# Neural-network predictions for materials that may not exist (not simulated directly)

Calculations on the β-AlxIn1−xGaO3 (x = 0.75)/β-(InxGa1−x)2O3 (x = 0.25) heterojunction, strained to β-Ga2O3 (010) with an ML model of a dielectric-dependent hybrid+SOC (remark: this method failed a lab check) yield a conduction band lineup (second layer measured from the first layer) of -1.02 eV.

With an ML model of a dielectric-dependent hybrid+SOC, we obtain for LaAl0.25Sc0.75O3/NaSbO3 on La0.5Bi0.5Al0.5Sc0.5O3(001) (remark: this method failed a lab check) a conduction band lineup (second layer measured from the first layer) of -3.68 eV.

Calculations on the BaxPb1−xZrO3 (x = 0.5)/SrxPb1−xHfO3 (x = 0.5) heterojunction, strained to LaScO3 (001) with an ML model of a dielectric-dependent hybrid+SOC (remark: this method failed a lab check) yield a conduction band lineup (second layer measured from the first layer) of 0.15 eV.

With an ML model of a dielectric-dependent hybrid+SOC, we obtain for the SrSnxTi1−xO3 (x = 0.25)/SrHfxSn1−xO3 (x = 0.25) heterojunction, strained to BiAl0.25Sc0.75O3 (001) (remark: this method failed a lab check) a conduction band lineup (second layer measured from the first layer) of 1.12 eV.

With an ML model of a dielectric-dependent hybrid+SOC, we obtain for the KNbO3/SrZrO3 heterojunction, strained to SrTiO3 (001) (remark: this method failed a lab check) a conduction band lineup (second layer measured from the first layer) of 2.61 eV.

With an ML model of a dielectric-dependent hybrid+SOC, we obtain for the β-Al0.5In0.25Ga1.25O3/β-(AlxIn1−x)2O3 (x = 0.75) heterojunction, strained to β-Ga2O3 (001) (remark: this method failed a lab check) a conduction band lineup (second layer measured from the first layer) of 0.60 eV.

With an ML model of a dielectric-dependent hybrid+SOC, we obtain for the AgTaO3/BiGaO3 heterojunction, strained to GdScO3 (001) (remark: this method failed a lab check) a conduction band lineup (second layer measured from the first layer) of 0.15 eV.

With an ML model of a dielectric-dependent hybrid+SOC, we obtain for the BaxPb1−xSnO3 (x = 0.5)/CaTiO3 heterojunction, strained to SrTiO3 (001) (remark: this method failed a lab check) a conduction band lineup (second layer measured from the first layer) of 0.43 eV.

With an ML model of a dielectric-dependent hybrid+SOC, we obtain for CaZrO3/KTaO3 on Ba0.5Sr0.5TiO3(001) (remark: this method failed a lab check) a conduction band lineup (second layer measured from the first layer) of -2.20 eV.

Calculations on the SrZrO3/SrSnO3 heterojunction, strained to BaZrO3 (001) with an ML model of a dielectric-dependent hybrid+SOC (remark: this method failed a lab check) yield a conduction band lineup (second layer measured from the first layer) of -2.14 eV.

Calculations on KTaO3/NaTaO3 on Na0.5Ag0.5TaO3(001) with an ML model of a dielectric-dependent hybrid+SOC (remark: this method failed a lab check) yield a conduction band lineup (second layer measured from the first layer) of 0.46 eV.

With an ML model of a dielectric-dependent hybrid+SOC, we obtain for the SrxPb1−xTiO3 (x = 0.5)/NaNbO3 heterojunction, strained to Sr0.5Pb0.5HfO3 (001) (remark: this method failed a lab check) a conduction band lineup (second layer measured from the first layer) of -0.34 eV.

Calculations on the BaxPb1−xZrO3 (x = 0.5)/NaTaO3 heterojunction, strained to BaTiO3 (001) with an ML model of a dielectric-dependent hybrid+SOC (remark: this method failed a lab check) yield a conduction band lineup (second layer measured from the first layer) of -0.64 eV.

Calculations on the BaZrO3/NaTaO3 heterojunction, strained to CaSnO3 (001) with an ML model of a dielectric-dependent hybrid+SOC (remark: this method failed a lab check) yield a conduction band lineup (second layer measured from the first layer) of -0.84 eV.

With an ML model of a dielectric-dependent hybrid+SOC, we obtain for the NaSbO3/YInxLu1−xO3 (x = 0.75) heterojunction, strained to CaHfO3 (001) (remark: this method failed a lab check) a conduction band lineup (second layer measured from the first layer) of 3.09 eV.

With an ML model of a dielectric-dependent hybrid+SOC, we obtain for the Ba0.5Sr0.5Hf0.5Sn0.5O3/LaScO3 heterojunction, strained to PbZrO3 (001) (remark: this method failed a lab check) a conduction band lineup (second layer measured from the first layer) of 0.01 eV.

Calculations on β-In0.5Ga1.5O3/β-Al1.25Ga0.75O3 on β-Al0.75Ga1.25O3(001) with an ML model of a dielectric-dependent hybrid+SOC (remark: this method failed a lab check) yield a conduction band lineup (second layer measured from the first layer) of 1.58 eV.

Calculations on the NaSbO3/BiLuO3 heterojunction, strained to SrSnO3 (001) with an ML model of a dielectric-dependent hybrid+SOC (remark: this method failed a lab check) yield a conduction band lineup (second layer measured from the first layer) of 2.36 eV.

With an ML model of a dielectric-dependent hybrid+SOC, we obtain for β-Al0.75In0.5Ga0.75O3/β-Al0.25Ga1.75O3 on β-AlIn0.5Ga0.5O3(001) (remark: this method failed a lab check) a conduction band lineup (second layer measured from the first layer) of 0.06 eV.

With an ML model of a dielectric-dependent hybrid+SOC, we obtain for the CaSnO3/SrxPb1−xHfO3 (x = 0.5) heterojunction, strained to LaScO3 (001) (remark: this method failed a lab check) a conduction band lineup (second layer measured from the first layer) of 1.09 eV.

Calculations on Ba0.5Pb0.5SnO3/LaGa0.75Sc0.25O3 on PbTiO3(001) with an ML model of a dielectric-dependent hybrid+SOC (remark: this method failed a lab check) yield a conduction band lineup (second layer measured from the first layer) of 3.08 eV.

With an ML model of a dielectric-dependent hybrid+SOC, we obtain for the PbTiO3/LaGaO3 heterojunction, strained to Ca0.5Pb0.5HfO3 (001) (remark: this method failed a lab check) a conduction band lineup (second layer measured from the first layer) of 1.98 eV.

Calculations on the PbSnO3/LaAlxY1−xO3 (x = 0.5) heterojunction, strained to SrTiO3 (001) with an ML model of a dielectric-dependent hybrid+SOC (remark: this method failed a lab check) yield a conduction band lineup (second layer measured from the first layer) of 2.99 eV.

Calculations on the β-(AlxGa1−x)2O3 (x = 0.375)/β-AlGaO3 heterojunction, strained to β-Al0.25Ga1.75O3 (001) with an ML model of a dielectric-dependent hybrid+SOC (remark: this method failed a lab check) yield a conduction band lineup (second layer measured from the first layer) of 0.28 eV.